Predictions of a model fitted to DFT (not simulated directly):

[ML-r²SCAN+rVV10] C₄H₃N₃O₄ (P2₁/c, monoclinic): hole mass = 6.5 m_e
[ML-r2SCAN] Cs2ScGd3O12 (R-3m): hole mass = 3.7 m_e
[ML-r²SCAN+rVV10] C₄H₄N₂S₂ (P2₁/c, monoclinic): hole mass = 4.5 m_e
[ML-r2SCAN] Cs₃Sr₇AgSbO₁₂ (C2/m, monoclinic): hole mass = 6.4 m_e
[ML-r²SCAN+U] barium strontium copper oxide BaSrCu₂O₄ (P4₂/nnm, tetragonal): hole mass = 0.66 m_e
[ML-r2SCAN] rubidium lithium oxide RbLiO₂ (Pnma, orthorhombic): hole mass = 5.1 m_e
[ML-r2SCAN] silver lead phosphide Ag₄PbP₁₂ (P2₁/c, monoclinic): hole mass = 0.62 m_e
[ML-r²SCAN+rVV10] Ca₂P₂Se₆ (P2₁/c, monoclinic): hole mass = 1.80 m_e
[ML-r²SCAN+rVV10] Cs3GdBi2S6 (C2): hole mass = 1.33 m_e
[ML-r²SCAN+rVV10] Rb₃La₃Tl₆CuAuCl₂₂ (R-3m, rhombohedral): hole mass = 13.6 m_e
[ML-r²SCAN+rVV10] strontium silver sulfide Sr₃Ag₂S₄ (R-3m, rhombohedral): hole mass = 0.94 m_e
[ML-r²SCAN+U+rVV10] Cs2LiMnCl6 (C2/m): hole mass = 3.3 m_e
[ML-r²SCAN+rVV10] rubidium lithium tin fluoride RbLiSnF₆ (P-31c, trigonal): hole mass = 30.2 m_e
[ML-r²SCAN+rVV10] Se₁₆Br₁₅FP₂O₄ (P-1, triclinic): hole mass = 6.4 m_e
[ML-r²SCAN+U] potassium thallium cobalt fluoride KTl₂Co₂F₇ (C2, monoclinic): hole mass = 22.2 m_e
[ML-r²SCAN+rVV10] KZnBrCl₂ (P2₁/m, monoclinic): hole mass = 2.70 m_e
[ML-r²SCAN+U] Ca₅Ga₄Co₃Pt₂O₁₈ (P2₁, monoclinic): hole mass = 9.6 m_e
[ML-r2SCAN] Sr₂OsO₅(OH) (C2, monoclinic): hole mass = 7.6 m_e
[ML-r2SCAN] Mg₄In₂O₆(O₂) (P2₁/c, monoclinic): hole mass = 5.4 m_e
[ML-r2SCAN] FrRbH₄F₆ (C2/m, monoclinic): hole mass = 15.3 m_e
[ML-r²SCAN+U] CoCrSbO₆ (P4₂nm, tetragonal): hole mass = 4.3 m_e
[ML-r²SCAN+U] lithium magnesium fluoride Li₂MgF₄ (Imma, orthorhombic): hole mass = 7.6 m_e
[ML-r2SCAN] lanthanum tungsten molybdenum oxide La₃₆WMo₅O₇₂ (P-1, triclinic): hole mass = 10.0 m_e
[ML-r²SCAN+U+rVV10] copper manganese chloride CuMn₃Cl₈ (C2/m, monoclinic): hole mass = 3.21 m_e
[ML-r2SCAN] rubidium potassium niobium oxide Rb₄KNb₃O₁₂ (Im-3m, cubic): hole mass = 3.4 m_e
[ML-r²SCAN+rVV10] SeI₃ (C2/m, monoclinic): hole mass = 1.15 m_e
[ML-r2SCAN] potassium radium niobium oxide KRa₄Nb₃O₁₂ (Im-3m, cubic): hole mass = 2.79 m_e
[ML-r²SCAN+rVV10] Sn₃Te₂I₂ (C2/m, monoclinic): hole mass = 0.204 m_e
[ML-r²SCAN+rVV10] Fe₁₂Te₈SeS₃ (Pnma, orthorhombic): hole mass = 2.53 m_e
[ML-r2SCAN] SrLaScO4 (I4mm): hole mass = 2.08 m_e
[ML-r²SCAN+rVV10] TeOBr₄ (I4/m, tetragonal): hole mass = 2.04 m_e
[ML-r2SCAN] K₄Ag₂Au₂Cl₃F₉ (R-3, rhombohedral): hole mass = 2.09 m_e